# Estimates from a network trained on simulations for known or invented materials (not simulated directly)

compound & space group & functional & CIE L* \\
\hline
tetragonal Mg$_5$Ir$_4$Au & P4/mmm, No. 123 & ML-DFT (r2SCAN) & 83.8 \\